Sr<sub>3</sub>Zn<sub>11</sub> in Immm, neutral Sr-site vacancy (V<sub>Sr</sub>), Sr-rich regime by ML-r2SCAN -> ΔE<sub>f</sub> 2.3 eV
glassy Ga<sub>11</sub>Si<sub>22</sub>Te<sub>33</sub>Se<sub>34</sub> (at.%) by ML-r²SCAN+D3 (remark: a learned potential made the glass) -> per-atom formation energy -0.2 eV per atom
Pnma ScAlO3(100) on Imma Zn2SnO4(100) [spinel (110)] by ML-r²SCAN+rVV10 with HSE06 band edges -> valence band step from the substrate to the film -0.9 eV
P42/mnm GeO2(100) on P-4m2 CdZnTe2(112) [zincblende (110)] by ML-r²SCAN+rVV10 (remark: this method failed a lab check) -> ideal work of separation 0.4 J/m²
GaGe<sub>7</sub>Os<sub>8</sub>Pd<sub>8</sub> in P-62m, (11-21) facet by an ML model of the study of adsorption in HSE06+D4 (starting from r²SCAN's structures) -> H adsorption energy (HSE06+D4) -1.0 eV
CsCu<sub>4</sub>O<sub>3</sub> in P4/mmm by ML-r2SCAN -> plasma frequency 1.2 eV
KBaGeTaO<sub>6</sub> in F-43m, (111) facet by ML-r2SCAN -> E<sub>vac</sub> − E<sub>VBM</sub> 5.0 eV
Co6CuGa5 in Cmmm by ML-r2SCAN -> plasma frequency 3.7 eV